1. Cmcm DyCl$_{3}$(021)/Fm$\bar{3}$m SrS(100): ML-r²SCAN+rVV10 (remark: this method failed a lab check) ideal work of separation 0.26 J/m2
2. TlAg7Ga8O16 [C2/m], (100) surface: an ML model of the study of adsorption in HSE06 (starting from r²SCAN's structures) OH adsorption energy (HSE06) 1.75 eV
3. amorphous La87B13 oxynitride with 12% N: ML-r²SCAN+rVV10 (remark: a learned potential made the glass) gravimetric density 5.99 g/cm³
4. Sc$_{2}$Pd$_{3}$Si$_{5}$ [C2/c]: ML-DFT-r2SCAN plasma frequency 2.76 eV
5. BaP$_{2}$ [R3m], (02$\bar{2}$1) slab, from the bulk band edges: ML-DFT-HSE06 VBM depth below vacuum 3.58 eV
6. Ru$_{2}$MnGa [Fm$\bar{3}$m], V$_\text{Mn}^{0}$ center, Mn-rich conditions: ML-DFT-r2SCAN formation energy E$_{f}$ 3.08 eV
7. MgZn$_{3}$Se$_{4}$ [P$\bar{4}$3m], N$_\text{Se}$ center: ML-r²SCAN with HSE06 band edges (remark: further charges may be stable) acceptor level (−1/0) above E$_{v}$ 0.23 eV
8. LaScO3/SrZr0.25Sn0.75O3 on SrTiO3(001): an ML model of a dielectric-dependent hybrid with spin–orbit coupling (remark: this method failed a lab check) E$_{v}$(LaScO$_{3}$) - E$_{v}$(SrZr$_{0.25}$Sn$_{0.75}$O$_{3}$) 0.77 eV